Estimates for ideal, clean interfaces

When the AlInN2(010) (Pmc21) [wurtzite (10-10)]/Sr2Si(001) (Pnma) interface is calculated with ML-predicted r2SCAN+rVV10, the work of separation is 1.63 J/m2.
We ran ML-predicted r2SCAN+rVV10 on the TbZn(100) (Pm-3m)/Cu(100) (Fm-3m) interface and found that its work of separation is 3.34 J/m2.
We ran ML-predicted r2SCAN+rVV10 on Pm-3m FeCo(110) on P4/nmm WO3(001) (remark: this method failed a lab check: work of separation) and found that its work of separation is 1.23 J/m2.
When the Ta3Al2C(100) (P4132)/Ca2Ta2O7(100) (Fd-3m) interface is calculated with ML-predicted r2SCAN+rVV10 (remark: this method failed a lab check: work of separation), the work of separation is 2.39 J/m2.
We ran ML-predicted r2SCAN+rVV10 on P63/mmc NbSe2(0001) on Pm-3n V3Sb(111) and found that its work of separation is 2.35 J/m2.
We ran ML-predicted r2SCAN+rVV10 on the NdOBr(001) (P4/nmm)/PrScO3(101) (Pnma) interface and found that its work of separation is 0.61 J/m2.
When the CoGe(001) (C2/m)/ZrTe(10-10) (P-6m2) interface is calculated with ML-predicted r2SCAN+rVV10, the work of separation is 1.84 J/m2.
When the ZrTe(10-10) (P-6m2)/MgSc2S4(100) (Fd-3m) interface is calculated with ML-predicted r2SCAN+rVV10 (remark: this method failed a lab check: work of separation), the work of separation is 0.51 J/m2.
When R-3m Y2C(0001) on I4/mmm Gd2BiO2(103) is calculated with ML-predicted r2SCAN+rVV10, the work of separation is 2.15 J/m2.
When Im-3m W(110) on Pm-3m HoHg(100) is calculated with ML-predicted r2SCAN+rVV10, the work of separation is 3.41 J/m2.
When Fm-3m Co2MnAl(100) on Pbam Ca2SnO4(010) is calculated with ML-predicted r2SCAN+rVV10 (remark: this method failed a lab check: work of separation), the work of separation is 2.79 J/m2.
We ran ML-predicted r2SCAN+rVV10 on Fm-3m Co2FeAl(110) on Pnnm CrB4(101) and found that its work of separation is 4.03 J/m2.
We ran ML-predicted r2SCAN+rVV10 on the Nb6C5(11-1) (C2/m)/Na2PtO2(011) (Immm) interface (remark: this method failed a lab check: work of separation) and found that its work of separation is 2.37 J/m2.
We ran ML-predicted r2SCAN+rVV10 on an Ag(001) coating on CaWO4(001) (scheelite type) (remark: this method failed a lab check: a work of adhesion's change between two substrates) and found that its work of separation is 0.5 J/m2.
We ran ML-predicted r2SCAN+rVV10 on the Pt(110) (Fm-3m)/LaAlO3(01-12) (R-3c) interface (remark: this method failed a lab check: work of separation) and found that its work of separation is 1.93 J/m2.
When Fm-3m Ir2P(111) on Cmcm TiSi2(001) is calculated with ML-predicted r2SCAN+rVV10, the work of separation is 3.94 J/m2.
We ran ML-predicted r2SCAN+rVV10 on I4/mmm WSi2(001) on I4/mcm RbN3(001) (remark: this method failed a lab check: work of separation) and found that its work of separation is 1.01 J/m2.
When a Rh(111) coating on SnO2(110) (rutile type) is calculated with ML-predicted r2SCAN+rVV10 (remark: this method failed a lab check: a work of adhesion's change between two substrates), the work of separation is 1.84 J/m2.
We ran ML-predicted r2SCAN+rVV10 on Pm-3m SrMg(110) on Pm-3m RbAu(100) (remark: this method failed a lab check: work of separation) and found that its work of separation is 1.09 J/m2.
When the AuSn(10-11) (P63/mmc)/In(001) (I4/mmm) interface is calculated with ML-predicted r2SCAN+rVV10, the work of separation is 1.39 J/m2.
We ran ML-predicted r2SCAN+rVV10 on the AgGaTe2(101) (I-42d)/Xe(111) (Fm-3m) interface and found that its work of separation is 0.16 J/m2.
We ran ML-predicted r2SCAN+rVV10 on the Ti2GaN(0001) (P63/mmc)/Na2Se(111) (Fm-3m) interface (remark: this method failed a lab check: work of separation) and found that its work of separation is 0.96 J/m2.
When the Al5C3N(0001) (P63/mmc)/CaCN2(01-12) (R-3m) interface is calculated with ML-predicted r2SCAN+rVV10, the work of separation is 0.57 J/m2.
We ran ML-predicted r2SCAN+rVV10 on the PtCoO2(01-12) (R-3m)/RbN3(101) (I4/mcm) interface (remark: this method failed a lab check: work of separation) and found that its work of separation is 0.6 J/m2.